Neural-network predictions for materials that may not exist (not simulated directly):

We ran ML-r2SCAN+rVV10 with HSE06 band edges on RuB$_{2}$(001) on top of Ca$_{3}$PN(110) (remark: this method failed a lab check) and found that its electron barrier is 1.03 eV.
When Ca$_{2}$Si$_{3}$ (space group No. 63) is calculated with ML-DFT-r2SCAN, the formation energy is -0.45 eV per atom.
When In$_{2}$ZnTe$_{2}$Se$_{2}$ (space group No. 1) is calculated with ML-r2SCAN+rVV10, the estimated band gap is 1.27 eV.
When V(110) in contact with Ta$_{2}$O$_{5}$(111) is calculated with ML-r2SCAN+rVV10 with HSE06 band edges, the electron barrier is 0.60 eV.
We ran ML-r2SCAN+rVV10 on BiLiNa$_{2}$I$_{4}$Br$_{2}$ (space group No. 146) and found that its formation energy is -1.16 eV per atom.
When Ca$_{3}$CuSi$_{3}$Pd$_{3}$ (space group No. 127) is calculated with ML-PBEsol+SOC, the resistivity at 300 K is 33.5 μΩ cm.
When Ag$_{3}$PS$_{4}$(010) with a cubic C(100) overlayer is calculated with ML-r2SCAN+rVV10 with HSE06 band edges, the valence offset (film less substrate) is -0.55 eV.
When a Mg$_\text{Al}$ center in AlAgSe$_{2}$ (space group No. 122) (in the growth that favours it most) is calculated with ML-r2SCAN with HSE06 band edges (remark: further charges may be stable), the formation energy with Fermi level in mid gap is 0.19 eV.
When La$_{2}$Sr$_{3}$O$_{6}$ (space group No. 9) is calculated with ML-r2SCAN, without spin-orbit coupling, averaged at 300 K, over all directions, the mean hole mass is 3.9 mₑ.
We ran ML-r2SCAN+rVV10 with HSE06 band edges on ML BiOCl on an Al(100) electrode (remark: this method failed a lab check) and found that its electron barrier is -0.20 eV.
When ordered AgGa$_{0.5}$Al$_{0.5}$S$_{2}$(110) (space group No. 82) is calculated with ML-RPBE, the adsorption energy of H by RPBE is 0.44 eV.
When LaSr$_{3}$As$_{3}$ (space group No. 198) is calculated with ML-DFT-HSE06, the estimated band gap is 1.66 eV.
We ran ML-DFT-HSE06 on a V$_\text{Cd}$ center in Cd$_{2}$SrSb$_{2}$ (space group No. 164) (remark: further charges may be stable) and found that its transition level above valence band (0/-1) is 0.01 eV.
We ran ML-DFT-r2SCAN on RuYCaSrO$_{6}$ (space group No. 7) (remark: without LO-TO splitting) and found that its highest zone-center phonon frequency is 740 cm⁻¹.
When YGaS$_{3}$(10$\bar{1}$0) (P6$_{3}$cm) with a MgF$_{2}$(110) overlayer is calculated with ML-r2SCAN+rVV10 with HSE06 band edges, the valence offset (film less substrate) is -5.24 eV.
When Cl on O's site in C6H6N2O2 (space group P21/c) is calculated with ML-DFT-HSE06 (remark: further charges may be stable), the transition level above valence band (+1/0) is 1.69 eV.
When Cu on Ni's site in Mg2Ni3O8 (space group C2/m) is calculated with an ML model of the study of a defect (r2SCAN, against HSE06's band edges) (remark: further charges may be stable), the defect's formation energy in mid-gap, under the growth that favours it is 0.88 eV.
When ML WSi$_{2}$N$_{4}$ on a Rh(110) electrode is calculated with ML-r2SCAN+rVV10 with HSE06 band edges (remark: this method failed a lab check), the electron barrier is 0.72 eV.
We ran ML-DFT-r2SCAN on ZrInGeC3 (space group P4) and found that its formation energy is -0.03 eV per atom.
We ran ML-DFT-r2SCAN on Mg3Ru2Zn9 (space group Immm) and found that its formation energy is -0.12 eV per atom.
When the (102) surface of BaZrO2Te (space group P4mm) is calculated with ML-DFT-r2SCAN, the ionization potential is 4.34 eV.
We ran ML-DFT-r2SCAN on OsNi$_{4}$Zr$_{2}$Sb (space group No. 164) and found that its plasma frequency is 2.92 eV.
When non-crystalline Ba$_{45}$Mo$_{42}$Al$_{13}$ is calculated with ML-DFT-r2SCAN (remark: a learned potential made the glass), the density is 5.19 g/cm³.
When Ba$_{2}$TiO$_{4}$(10$\bar{1}$) with an In$_{2}$Si$_{2}$O$_{7}$(010) overlayer is calculated with ML-r2SCAN+rVV10 with HSE06 band edges, the valence offset (film less substrate) is -0.70 eV.